Machine-learning estimates for known or invented materials (not first-principles results).

According to ML-r²SCAN+rVV10, rhombohedral BaTiF₆ (112̄0)/orthorhombic BaMgF₄ (010) (remark: this method failed a lab check) has a work of separation of 0.52 J/m².

At the ML-r²SCAN+rVV10 level, R-3m Ti5Al2C3(0001) on P-31m Ta2N(11-2-1) (remark: this method failed a lab check) shows a work of separation of 4.42 J/m².

At the ML-r²SCAN+rVV10 level, rhombohedral Ga₇Te₁₀ (011̄2)/rhombohedral GeTe (112̄0) (remark: this method failed a lab check) shows a work of separation of 0.47 J/m².

According to ML-r²SCAN+rVV10, P-6m2 NbN(10-10) on Fm-3m Au(111) (remark: this method failed a lab check) has a work of separation of 1.35 J/m².

According to ML-r²SCAN+rVV10, Pm-3m YMg(100) on Fm-3m SrTe(100) (remark: this method failed a lab check) has a work of separation of 0.81 J/m².

According to ML-r²SCAN+rVV10, cubic SrO (100)/rhombohedral BaGeF₆ (101̄0) (remark: this method failed a lab check) has a work of separation of 0.42 J/m².

According to ML-r²SCAN+rVV10, P63/mmc MoSe2(0001) on Pm-3m LaAlO3(110) (remark: this method failed a lab check) has a work of separation of 0.39 J/m².

According to ML-r²SCAN+rVV10, P-62m Pd2Si(0001) on Pmc21 AlInN2(100) [wurtzite (11-20)] (remark: this method failed a lab check) has a work of separation of 2.47 J/m².

According to ML-r²SCAN+rVV10, trigonal Mg₃Sb₂ (101̄1)/cubic TaN (100) (remark: this method failed a lab check) has a work of separation of 1.05 J/m².

According to ML-r²SCAN+rVV10, cubic YH₂ (111)/cubic Nb₃Ge (110) (remark: this method failed a lab check) has a work of separation of 2.31 J/m².

According to ML-r²SCAN+rVV10, SiC (110) [F4̄3m]/monoclinic Ba₂Bi₂O₅ (100) (remark: this method failed a lab check) has a work of separation of 1.61 J/m².

At the ML-r²SCAN+rVV10 level, HfO₂ (010) [Pbca]/orthorhombic LaYO₃ (100) (remark: this method failed a lab check) shows a work of separation of 2.74 J/m².

At the ML-r²SCAN+rVV10 level, rhombohedral RhF₃ (101̄4)/cubic BN (110) (remark: this method failed a lab check) shows a work of separation of 2.12 J/m².

At the ML-r²SCAN+rVV10 level, Pnnm FeSe2(001) on I4/mmm Ca4P2O(001) (remark: this method failed a lab check) shows a work of separation of 1.07 J/m².

According to ML-r²SCAN+rVV10, tetragonal CdAs₂ (100)/cubic Si (110), fit 2 (remark: this method failed a lab check) has a work of separation of 1.45 J/m².

According to ML-r²SCAN+rVV10, cubic Mo₃Ga (100)/cubic Ir (100), fit 3 (remark: this method failed a lab check) has a work of separation of 5.70 J/m².

At the ML-r²SCAN+rVV10 level, cubic Li₃NbO₄ (100)/orthorhombic Na₂PtO₂ (010) (remark: this method failed a lab check) shows a work of separation of 0.90 J/m².

At the ML-r²SCAN+rVV10 level, cubic LiI (110)/orthorhombic Si₂CN₄ (100) (remark: this method failed a lab check) shows a work of separation of 0.60 J/m².

At the ML-r²SCAN+rVV10 level, hexagonal Ti (0001)/SiO₂ (001) [I4̄2d], fit 2 (remark: this method failed a lab check) shows a work of separation of 3.10 J/m².

At the ML-r²SCAN+rVV10 level, orthorhombic Co₂Si (100)/monoclinic LuTaO₄ (111̄) (remark: this method failed a lab check) shows a work of separation of 1.82 J/m².

At the ML-r²SCAN+rVV10 level, cubic TiRu (100)/tetragonal VP (001) (remark: this method failed a lab check) shows a work of separation of 5.22 J/m².

According to ML-r²SCAN+rVV10, rhombohedral RbNdO₂ (101̄4)/rhombohedral InF₃ (101̄4) (remark: this method failed a lab check) has a work of separation of 1.21 J/m².

According to ML-r²SCAN+rVV10, cubic SrO (100)/trigonal CaMg₂Sb₂ (101̄1), fit 2 (remark: this method failed a lab check) has a work of separation of 0.75 J/m².

According to ML-r²SCAN+rVV10, hexagonal GaS (0001)/rhombohedral Bi (0001) (remark: this method failed a lab check) has a work of separation of 0.28 J/m².

According to ML-r²SCAN+rVV10, hexagonal TaB₂ (101̄2)/cubic MgSc₂S₄ (100) (remark: this method failed a lab check) has a work of separation of 1.92 J/m².

According to ML-r²SCAN+rVV10, hexagonal GaS (0001)/cubic ZnGa₂O₄ (100) (remark: this method failed a lab check) has a work of separation of 0.40 J/m².

According to ML-r²SCAN+rVV10, tetragonal TiAl (001)/orthorhombic ZnSb (010) (remark: this method failed a lab check) has a work of separation of 2.92 J/m².

At the ML-r²SCAN+rVV10 level, tetragonal CsAuCl₃ (001)/cubic Ni₃Ge (111) (remark: this method failed a lab check) shows a work of separation of 0.73 J/m².

At the ML-r²SCAN+rVV10 level, cubic Nb₃Pt (100)/trigonal BaMg₂As₂ (0001) (remark: this method failed a lab check) shows a work of separation of 2.23 J/m².

According to ML-r²SCAN+rVV10, tetragonal In (101)/rhombohedral RbTmS₂ (0001) (remark: this method failed a lab check) has a work of separation of 0.27 J/m².

According to ML-r²SCAN+rVV10, Fm-3m CaS(100) on Fm-3m TaC(100) (remark: this method failed a lab check) has a work of separation of 0.74 J/m².

According to ML-r²SCAN+rVV10, Fm-3m Au(111) on Fm-3m Co2MnSn(111), fit 3 (remark: this method failed a lab check) has a work of separation of 3.36 J/m².